Estimated by a model fitted to DFT

hexagonal TaSi2(10-10) on triclinic Te3SeO8(001) was studied in estimated r2SCAN+rVV10 (remark: this method failed a lab check: work of separation), where its work of separation equals 2.59 J/m².